Machine-learning estimates, not calculations

α-quartz SiO2, C_i interstitial paired with an extra, interstitial Na atom / ML-estimated HSE06 (remark: shallow levels aren't counted) / transition level below conduction band (0/-1): 3.31 eV
wurtzite AlN, Mn substituting for Al adjacent to Mn at a site normally held by Al / ML-HSE06 (remark: shallow levels aren't counted) / 0/-1 level, VBM-referenced: 2.37 eV
bixbyite Y2O3, Ga on Y's site next to Li on Y's site / estimated HSE06 (remark: shallow levels aren't counted) / CBM-referenced depth of ε(0/-1): 4.12 eV
c-In2O3, phosphorus on the oxygen site next to an indium vacancy / surrogate HSE06 / binding energy of the +1 complex: 5.69 eV
zinc-blende ZnSe, vacancy-mediated Sn_Zn (V_Zn partner) in charge state 0 / ML-predicted r2SCAN / migration barrier: 1.66 eV
diamond-cubic Ge in Fd-3m, K on Ge's site next to Zn on Ge's site / ML-HSE06 / binding energy when E_F lies at the valence band's top: 1.67 eV
GaP in F-43m, C in interstitial configuration in the -2 charge state, zinc-blende / surrogate r2SCAN / diffusion barrier: 1.12 eV
HfZrO4 in Pc, In on the Hf sublattice immediately neighbouring the La_Zr substitutional defect, an ordered alloy / surrogate HSE06 / binding energy for E_F pinned at mid-gap: -0.08 eV
InGaZnO4 in P2/m, Be on Zn's site next to Ca on Ga's site, an ordered alloy / surrogate HSE06 (remark: shallow levels aren't counted) / distance of the 0/-1 level below the conduction band: 2.11 eV
polar orthorhombic HfO2, P on Hf's site next to Ti on Hf's site / ML-predicted HSE06 / binding energy (attraction positive) for P_Hf(+1) + Ti_Hf(0) → P_Hf–Ti_Hf(+1): 0.44 eV
α-CaF2, interstitial Mn atom immediately neighbouring Y on the Ca sublattice / estimated HSE06 / binding energy of the complex formed via Y_Ca(+1) + Mn_i(+2) → Y_Ca–Mn_i(+3): -0.83 eV
rutile GeO2, Be atom occupying a Ge site paired with Be substituting for Ge / estimated HSE06 / binding energy (positive if they attract) (Be_Ge(-2) + Be_Ge(-1) → Be_Ge–Be_Ge(-3)): -0.13 eV
zinc-blende AlAs, Ga on Al's site next to Te on As's site / surrogate HSE06 / defect-pair binding energy for Ga_Al(0) + Te_As(+1) → Ga_Al–Te_As(+1): 0.08 eV
rock-salt MgO, potassium atom at an interstitial site beside substitutional indium on the magnesium sublattice / ML-predicted HSE06 / neutral-state association energy: 0.41 eV
β-Ga2O3, Se occupying one O site with Se on the O sublattice as its nearest neighbour / ML-estimated HSE06 (remark: shallow levels aren't counted) / +5/+4 level, VBM-referenced: 0.24 eV
α-Al2O3 in R-3c, nearest-neighbor pair of Nb at an Al site and a C_O substitution / surrogate HSE06 (remark: shallow levels aren't counted) / transition level above valence band (+2/+1): 2.15 eV